Estimates for ideal, clean interfaces

compound; functional; remark; result
Pd5B2(100) covered by Pd2Si(11-21); ML-r²SCAN+rVV10; -; work of interfacial separation 2.97 J m-2
MgAl2O4(100) covered by PtP2(100); ML-r²SCAN+rVV10; -; work of interfacial separation 1.92 J m-2
AlInAs2(100) [zincblende (110)] covered by Cr2AlC(10-10); ML-r²SCAN+rVV10; this method failed a lab check: work of separation; work of interfacial separation 1.17 J m-2
Be(10-10) covered by Ti2AlC(0001); ML-r²SCAN+rVV10; -; work of interfacial separation 4.33 J m-2
La(111) on an YTaO4(−111) substrate; ML-r²SCAN+rVV10; this method failed a lab check: a work of adhesion's change between two substrates; work of separation (WoS) 1.38 J m-2
P63/mmc Pm(0001) on P6/mmm ThNi2(10-10); ML-r²SCAN+rVV10; -; work of interfacial separation 3.42 J m-2
Ti(0001) on a B-terminated Mo2B(001) substrate; ML-r²SCAN+rVV10; this method has passed no lab check, and failed one on pairs that react; work of separation (WoS) 5.47 J m-2
Pm-3m CoAl(110) on P-3m1 CaI2(0001); ML-r²SCAN+rVV10; this method failed a lab check: work of separation; work of interfacial separation 0.19 J m-2